ML-HSE06 gives a (010)-oriented surface of zirconium oxide (Pbca) (from the bulk band edges) a VBM depth below vacuum of 8.6 eV.
ML-r2SCAN gives a (100)-oriented surface of ordered Cs1.5Na1.5AsO4 (Pma2) (from the bulk band edges) a VBM depth below vacuum of 5.0 eV.
ML-HSE06 gives a (110)-oriented surface of Fr1 K2 Sb1 (Fm-3m) (from the bulk band edges) a VBM depth below vacuum of 2.6 eV.
ML-r²SCAN+rVV10 predicts that a (14-50)-oriented surface of Bi3 Te6 Yb1 (R-3) (from the bulk band edges) has a VBM depth below vacuum of 5.2 eV.
ML-HSE06 predicts that a (110)-oriented surface of Mg1 O4 Si1 Zn1 (Imma) (from the bulk band edges) has a VBM depth below vacuum of 7.2 eV.
ML-r2SCAN predicts that a (001)-oriented surface of N9 Nb1 Si2 Sr7 (P2_1/m) (from the bulk band edges) has a VBM depth below vacuum of 2.1 eV.
ML-HSE06 predicts that the (010) surface of MnMoO4 (P2/c) (from the bulk band edges) has a VBM depth below vacuum of 6.4 eV.
ML-r2SCAN predicts that the (011) surface of NiScCoO4 (Imma) (from the bulk band edges) has a VBM depth below vacuum of 3.8 eV.
ML-r²SCAN+U predicts that the (100) surface of MnPSbO6 (Pbcn) (from the bulk band edges) has a VBM depth below vacuum of 6.8 eV.
ML-HSE06 predicts that a (001)-oriented surface of Al3 B1 O6 (P-1) (from the bulk band edges) has a VBM depth below vacuum of 8.4 eV.
ML-HSE06 gives a (110)-oriented surface of K1 Na1 Pd1 Te2 (Cmc2_1) (from the bulk band edges) a VBM depth below vacuum of 4.4 eV.
ML-r²SCAN+U gives a (110)-oriented surface of Al1 Co2 La1 O5 (C2/c) (from the bulk band edges) a VBM depth below vacuum of 4.9 eV.
ML-r²SCAN+U gives a (301)-oriented surface of Fe1 Mg1 O6 Si2 (C2/c) (from the bulk band edges) a VBM depth below vacuum of 5.5 eV.
ML-r²SCAN+U predicts that a (01-1)-oriented surface of F6 Mo1 Sr1 (P-1) (from the bulk band edges) has a VBM depth below vacuum of 7.2 eV.
ML-r²SCAN+U predicts that a (3-1-24)-oriented surface of Mn1 Ni1 O8 P2 (R3) (from the bulk band edges) has a VBM depth below vacuum of 8.2 eV.
ML-HSE06 predicts that the (102) surface of Zr2Pd2CuBi (I-42d) (from the bulk band edges) has a VBM depth below vacuum of 4.2 eV.
ML-r²SCAN+rVV10 gives a (001)-oriented surface of Ag1 Cu2 P2 S8 Tm1 (I4mm) (from the bulk band edges) (remark: 4f levels left out) a VBM depth below vacuum of 5.7 eV.
ML-r²SCAN+rVV10 predicts that a (210)-oriented surface of ordered Mg0.5Hg0.5Te0.25Se0.75 (C2) (from the bulk band edges) has a VBM depth below vacuum of 5.9 eV.
ML-r2SCAN predicts that a (023)-oriented surface of barium pyroarsenate (Cmcm) (from the bulk band edges) has a VBM depth below vacuum of 6.2 eV.
ML-r²SCAN+U gives the (001) surface of Ni7Al2O10 (Pmma) (from the bulk band edges) a VBM depth below vacuum of 5.4 eV.
ML-r2SCAN predicts that a (110)-oriented surface of Al1 Na3 P2 (Ibam) (from the bulk band edges) has a VBM depth below vacuum of 2.5 eV.
ML-r2SCAN predicts that a (01-12)-oriented surface of bismuth orthovanadate (R3m) (from the bulk band edges) has a VBM depth below vacuum of 7.6 eV.
ML-r2SCAN predicts that a (01-12)-oriented surface of Mo1 O8 V2 (P-3m1) (from the bulk band edges) has a VBM depth below vacuum of 8.7 eV.
ML-HSE06 gives a (010)-oriented surface of As1 Bi1 Ca2 O6 (Cmc2_1) (from the bulk band edges) a VBM depth below vacuum of 7.5 eV.
ML-r²SCAN+rVV10 gives the (101) surface of MnSi3P5 (P1) (from the bulk band edges) a VBM depth below vacuum of 5.3 eV.
ML-r2SCAN predicts that a (110)-oriented surface of As3 Ca1 Ce1 Li3 Zn1 (C2/c) (from the bulk band edges) has a VBM depth below vacuum of 2.7 eV.
ML-r²SCAN+rVV10 gives a (001)-oriented surface of CrC6H2O4N2·2H2O (P-1) (from the bulk band edges) a VBM depth below vacuum of 4.7 eV.
ML-r2SCAN predicts that a (100)-oriented surface of Ba1 Li1 S3 Y1 (Cmcm) (from the bulk band edges) has a VBM depth below vacuum of 5.0 eV.
ML-r2SCAN gives a (11-1)-oriented surface of nickel diphosphide (C2/c) (from the bulk band edges) a VBM depth below vacuum of 5.3 eV.
ML-HSE06 predicts that a (110)-oriented surface of B2 Mg1 O6 Te1 (C2/c) (from the bulk band edges) has a VBM depth below vacuum of 7.8 eV.
ML-HSE06 predicts that a (10-12)-oriented surface of Ca1 Co1 Np1 O6 (P-31c) (from the bulk band edges) has a VBM depth below vacuum of 7.6 eV.
ML-r2SCAN gives a (001)-oriented surface of caesium magnesium phosphate (Pbca) (from the bulk band edges) a VBM depth below vacuum of 6.0 eV.